Surrogate-model predictions (not calculations)

ML-r²SCAN gives the (010) face of B₅O₃N₃ (Pmmn) an E_vac − E_VBM of 6.56 eV.
ML-r2SCANh predicts that a neutral S monovacancy in calcium thulium sulfide (CaTm₂S₄) (Pnma) (S-rich conditions) has a defect formation energy of 4.76 eV.
ML-HSE06 gives Na24Tl7GaBr48 (P-1) an estimated energy band gap of 2.34 eV.
ML-r²SCAN predicts that the Au₃Ta/a-ZrO₂ interface, with 4.5 O/nm² at the interface (remark: a learned potential made the glass; this method failed a lab check) has an EWF of 4.82 eV.
ML-HSE06 gives TcGe2TeO9 (P21/c) an electronic contribution to the dielectric constant of 4.18.
ML-r2SCAN+rVV10 gives the (10-1) surface of C9H14O2 (P21) a surface formation energy of 0.11 J/m^2.
ML-r²SCAN gives amorphous SiAlSrOxNy (Si:Al:Sr = 52:44:4, O:N = 77:23) (remark: a learned potential made the glass) an estimated electronic gap counting tail states of 3.62 eV.
an ML model of a learned potential gives amorphous As47Ge7Te46 a mass density ρm of 5.20 g/cm^3.